Compound & Space group & System & Functional & Remark & Result \\
\hline
Ba3Ca3MnO8 & P42/mnm & - & ML-r²SCAN & - & bulk modulus 98 GPa \\
RbTlCrO$_4$ & P2$_1$/m, monoclinic & - & ML-r²SCAN & - & formation energy -1.8 eV/atom \\
amorphous Ge$_{15}$In$_{10}$Se$_{75}$ & - & - & ML-r2SCAN with HSE06's shift & a learned potential made the glass; this method failed a lab check & estimated Tauc gap 1.6 eV \\
Hf$_4$NbC$_5$ & R-3m, rhombohedral & (10-14) surface plane & ML-r²SCAN & - & work function 3.8 eV \\
Na3Sr2CaY3Br18 & P21/c & Ca and Y on each other's sites, charge: 0 & ML-r2SCAN+rVV10 & - & energy to exchange two nearby atoms 0.4 eV \\
Mg$_{16}$Nb$_7$NiO$_{32}$ & C2/m, monoclinic & - & ML-r²SCAN & - & formation energy -2.9 eV/atom \\
Rh$_2$O$_3$ (001)/hexagonal CdSe (10-10) junction & - & - & ML-r2SCAN+rVV10 & this method failed a lab check & work of separation 1.2 J/m² \\
Sr$_6$BiSb$_2$As & P2$_1$/c, monoclinic & - & ML-GW (G0W0 from r2SCAN) & - & estimated band gap 1.5 eV \\
amorphous Mg56Al44 oxynitride with 24% N & - & - & ML-r2SCAN+rVV10 & a learned potential made the glass & formation energy -2.5 eV/atom \\
potassium periodate (KIO$_4$) & I4$_1$/a, tetragonal & at T = 300 K & ML-r²SCAN & - & isotopically pure lattice thermal conductivity 1.2 W/(m K) \\
CaTa$_2$V$_2$O$_{11}$ & R-3m, rhombohedral & (0001) surface plane & ML-r2SCAN+U & - & ionization energy 6.7 eV \\
tin (Sn) & Fd-3m, cubic & isolated Nb solute atom & ML-r²SCAN & - & heat of solution from its element 2.8 eV \\